Values estimated by a neural network for materials that may not exist (not calculations):

With ML-r2SCAN+rVV10 and r2SCAN, we obtain for AsGaS₄ [No. 112] a binding energy of the hole polaron of 45 meV.